At the ML-r2SCAN meta-GGA level, amorphous Y49As35Ti16 oxide (remark: a learned potential made the glass) shows a predicted electronic band gap taking tail states into account of 3.47 eV.
At the ML-r2SCAN, quasi-harmonic to first order level, orthorhombic CaAl2SiO6 (Cmcm) shows a mean linear thermal expansion coefficient at 300 K from r2SCAN of 6.4 10⁻⁶/K.
At the ML-r2SCAN meta-GGA level, Hf4Ta3Al2 (C2/m) shows a plasma frequency ω_p of 2.88 eV.
At the ML-r2SCAN+rVV10 level, the 1L-PtS2/HfN (100) interface shows an energy per unit area to separate the interface into unrelaxed slabs of 2.63 J m⁻².